Machine-learning estimates, not calculations

Formula & Symmetry & Case & Functional & Energy barrier for diffusion (excluding formation) [eV] \\
\hline
SiC & F-43m & vacancy-assisted In on Si sites (with V_Si) [0], 3C & ML-predicted HSE06 & 5.82 \\